Machine-learning estimates, not calculations

Compound, Method, Remark, Separation work [J m-2]
Pr2O2Te(101) [I4/mmm]/Ge(100) [Fd-3m] junction, ML-r2SCAN+rVV10, -, 0.64
Hf5Si3(10-10) [P6_3/mcm]/Bi2Al4O9(100) [Pbam] junction, ML-r2SCAN+rVV10, this method failed a lab check: work of separation, 2.23
TiW(110) [Fd-3m] [bcc (110)]/HgCdTe2(112) [P-4m2] [zincblende (110)] junction, ML-r2SCAN+rVV10, this method failed a lab check: work of separation, 2.25
Ti3SiC2(0001) [P6_3/mmc]/CaH2(001) [Pnma] junction, ML-r2SCAN+rVV10, this method failed a lab check: work of separation, 1.7
PtTe2(0001) [P-3m1]/CaAl4O7(100) [C2/c] junction, ML-r2SCAN+rVV10, this method failed a lab check: work of separation, 0.38
LaSe(100) [Fm-3m]/YPt3(100) [Pm-3m] junction, ML-r2SCAN+rVV10, -, 3.46
Pt2B(0001) [P6_3/mmc]/Mo(111) [Im-3m] junction, ML-r2SCAN+rVV10, -, 4.25
SrHg(110) [Pm-3m]/InVO4(010) [Cmcm] junction, ML-r2SCAN+rVV10, this method failed a lab check: work of separation, 2.19